- R-3m Sb(0001) on I41/a HfGeO4(001): ML-r2SCAN+rVV10 with HSE06 band edges (remark: this method failed a lab check) electron barrier 1.68 eV
- Re(0001) deposited on CaTa4O11(11-22): ML-r2SCAN+rVV10 with HSE06 band edges (remark: this method failed a lab check) electron barrier 1.32 eV
- Pm-3m RuAl(111) on Cmc21 Y3GaO6(110), fit 2: ML-r2SCAN+rVV10 with HSE06 band edges (remark: this method failed a lab check) electron barrier 2.09 eV
- Pb(100) deposited on CaF2(110): ML-r2SCAN+rVV10 with HSE06 band edges (remark: this method failed a lab check) electron barrier 3.80 eV
- V(110) deposited on Zn2V2O7(111): ML-r2SCAN+rVV10 with HSE06 band edges (remark: this method failed a lab check) electron barrier 0.31 eV
- TiSi2(021) (Cmcm) deposited on SrS2(100): ML-r2SCAN+rVV10 with HSE06 band edges (remark: this method failed a lab check) electron barrier 1.67 eV
- bcc W(110) deposited on PbS(110): ML-r2SCAN+rVV10 with HSE06 band edges (remark: this method failed a lab check) electron barrier -0.27 eV
- VRh3(110) deposited on hexagonal BN(0001): ML-r2SCAN+rVV10 with HSE06 band edges (remark: this method failed a lab check) electron barrier 2.22 eV
- Sr(0001) deposited on ScAl3N4(010) [wurtzite (11-20)]: ML-r2SCAN+rVV10 with HSE06 band edges (remark: this method failed a lab check) electron barrier 2.02 eV
- PtTe2(0001) deposited on Bi2Te3(0001): ML-r2SCAN+rVV10 with HSE06 band edges (remark: this method failed a lab check) electron barrier -0.59 eV
- PrCd(100) deposited on ZnGeP2(110): ML-r2SCAN+rVV10 with HSE06 band edges (remark: this method failed a lab check; 4f levels left out) electron barrier 1.01 eV
- LuS(100) deposited on monoclinic ZrO2(11-1): ML-r2SCAN+rVV10 with HSE06 band edges (remark: this method failed a lab check) electron barrier 0.47 eV
- Pm-3m RuAl(110) on P63/mmc Na3As(10-11): ML-r2SCAN+rVV10 with HSE06 band edges (remark: this method failed a lab check) electron barrier -0.27 eV
- ScAs(100) deposited on SrGeTeO6(11-22): ML-r2SCAN+rVV10 with HSE06 band edges (remark: this method failed a lab check) electron barrier 1.04 eV
- Co2AlSi2(01-11) deposited on Lu2Si2O7(110): ML-r2SCAN+rVV10 with HSE06 band edges (remark: this method failed a lab check) electron barrier 1.92 eV
- Zr(10-10) deposited on MgAl2O4(110): ML-r2SCAN+rVV10 with HSE06 band edges (remark: this method failed a lab check) electron barrier 2.62 eV
- P-6m2 NbN(10-10) on R-3m GeSb2Te4(0001): ML-r2SCAN+rVV10 with HSE06 band edges (remark: this method failed a lab check) electron barrier 0.51 eV
- P63/mmc V2AlC(0001) on R-3m CdCl2(0001): ML-r2SCAN+rVV10 with HSE06 band edges (remark: this method failed a lab check) electron barrier 0.55 eV
- Sc2C(10-10) deposited on BeSe(110): ML-r2SCAN+rVV10 with HSE06 band edges (remark: this method failed a lab check) electron barrier 0.92 eV
- P63/mmc Pr(0001) on P-3m1 SnS2(0001): ML-r2SCAN+rVV10 with HSE06 band edges (remark: this method failed a lab check; 4f levels left out) electron barrier 0.51 eV
- P63/mmc Ti2GaC(0001) on P63/mmc AgCoO2(0001): ML-r2SCAN+rVV10 with HSE06 band edges (remark: this method failed a lab check) electron barrier 1.47 eV
- TiW(111) [bcc (111)] deposited on InP(110): ML-r2SCAN+rVV10 with HSE06 band edges (remark: this method failed a lab check) electron barrier 0.43 eV
- LaPt2(111) deposited on SnO(001): ML-r2SCAN+rVV10 with HSE06 band edges (remark: this method failed a lab check) electron barrier -0.12 eV
- Cmce Ga(100) on R3m GeTe(11-20): ML-r2SCAN+rVV10 with HSE06 band edges (remark: this method failed a lab check) electron barrier 0.62 eV